Within ML-r2SCAN+rVV10, BaGe₂O₅ (Cmce, No. 64) is found to have a shear elastic modulus of 63 GPa.

Ta₃Te₅(101̄1) (P6₃/mmc, No. 194) was studied in ML-r2SCAN+rVV10, where its workfunction equals 4.6 eV.

Within ML-RPBE, ZrRh₅(041) (Cmmm, No. 65) is found to have a RPBE adsorption energy of NH₂ of -0.4 eV.

Within ML-HSE06, LaCo₃O₆(101̄) (C2/m, No. 12) (from the bulk band edges) is found to have a VBM depth below vacuum of 6.6 eV.

Within ML-HSE06, LiCoBr₂F (P2₁/m, No. 11) is found to have a predicted band-gap energy of 3.9 eV.

The (111) surface of LiScCoSb (F-43m) was studied in ML-r²SCAN, where its VBM depth below vacuum equals 3.0 eV.

Within ML-r2SCAN+U and HSE06, MnTiO₄ (I4₁md, No. 109) is found to have an optical dielectric constant of 7.1.

O-site F (F_O) in CsOH (Pnma, No. 62) (under the most favorable growth conditions for the defect) was studied in ML-r2SCAN with HSE06 band edges (remark: further charges may be stable), where its E_form (EF at midgap) equals 0.3 eV.